Machine-learning estimates, not calculations

[surrogate r2SCAN+rVV10] ThRh3(111) (Pm-3m) covered by RuAl(111) (Pm-3m): work of separation per unit area = 3.93 J m⁻²
[surrogate r2SCAN+rVV10] TiGe2(010) (Fddd) covered by Hf3Al3C5(0001) (P6_3/mmc): work of separation per unit area = 2.34 J m⁻²
[surrogate r2SCAN+rVV10] Cu(100) (Fm-3m) covered by MoO2(101) (P4_2/mnm): work of separation per unit area = 1.88 J m⁻²
[surrogate r2SCAN+rVV10] RbSmS2(0001) (R-3m) covered by IrSi(011) (Pnma) (remark: this method failed a lab check: work of separation): work of separation per unit area = 0.35 J m⁻²
[surrogate r2SCAN+rVV10] Fd-3m YNi2(110) on P-3m1 Ti2O(10-10): work of separation per unit area = 4.15 J m⁻²
[surrogate r2SCAN+rVV10] P42/mnm IrO2(110) on Pm-3m FeRh(100): work of separation per unit area = 4.52 J m⁻²
[surrogate r2SCAN+rVV10] GdScO3(100) (Pnma) covered by BaSrTi2O6(100) (I4mm) [perovskite (110)]: work of separation per unit area = 2.8 J m⁻²
[surrogate r2SCAN+rVV10] TiAl(001) (P4/mmm) covered by Ca(111) (Fm-3m): work of separation per unit area = 1.94 J m⁻²
[surrogate r2SCAN+rVV10] La(111) on B-ended YB2(0001) (aluminium diboride structure) (remark: this method has passed no lab check, and failed one on pairs that react): interface separation energy = 4.71 J m⁻²
[surrogate r2SCAN+rVV10] CaSnF6(01-12) (R-3) covered by TaN(10-10) (P-62m) (remark: this method failed a lab check: work of separation): work of separation per unit area = 3.02 J m⁻²
[surrogate r2SCAN+rVV10] Mg2Ge(110) (Fm-3m) covered by ZrMo2(110) (Fd-3m) (remark: this method failed a lab check: work of separation): work of separation per unit area = 2.78 J m⁻²
[surrogate r2SCAN+rVV10] P-6m2 WN(0001) on P63/mmc Mg(10-11): work of separation per unit area = 3.99 J m⁻²
[surrogate r2SCAN+rVV10] HfSiO4(101) (I4_1/amd) covered by Co2MnGa(110) (Fm-3m) (remark: this method failed a lab check: work of separation): work of separation per unit area = 1.29 J m⁻²
[surrogate r2SCAN+rVV10] 4H-structured SiC(11−20) with a NiAl(110) overlayer (remark: this method failed its lab check): interface separation energy = 2.38 J m⁻²
[surrogate r2SCAN+rVV10] YB12(111) (Fm-3m) covered by MgAg(110) (Pm-3m): work of separation per unit area = 2.9 J m⁻²
[surrogate r2SCAN+rVV10] Pd2B(010) (Pnnm) covered by Y2C(0001) (R-3m): work of separation per unit area = 3.09 J m⁻²
[surrogate r2SCAN+rVV10] Ti(10-10) (P6_3/mmc) covered by Sn(101) (I4_1/amd): work of separation per unit area = 3.05 J m⁻²
[surrogate r2SCAN+rVV10] Cr3Si(100) (Pm-3n) covered by TaN(100) (Fm-3m): work of separation per unit area = 4.35 J m⁻²
[surrogate r2SCAN+rVV10] LaZn5(0001) (P6/mmm) covered by W5Si3(110) (I4/mcm): work of separation per unit area = 3.46 J m⁻²
[surrogate r2SCAN+rVV10] ZrSi(210) with a TiN(001) overlayer (remark: this method has passed no lab check, and failed one on pairs that react): interface separation energy = 1.72 J m⁻²
[surrogate r2SCAN+rVV10] PaAs2(001) (P4/nmm) covered by Mg(10-11) (P6_3/mmc): work of separation per unit area = 1.39 J m⁻²
[surrogate r2SCAN+rVV10] Fm-3m NdTe(100) on P63mc CdS(11-20) (remark: this method failed a lab check: work of separation): work of separation per unit area = 0.76 J m⁻²
[surrogate r2SCAN+rVV10] P63/mmc Pm(0001) on Fm-3m LaMg3(100): work of separation per unit area = 1.84 J m⁻²
[surrogate r2SCAN+rVV10] Ca3WO6(010) (P2_1/c) covered by VFeSb(110) (F-43m): work of separation per unit area = 1.86 J m⁻²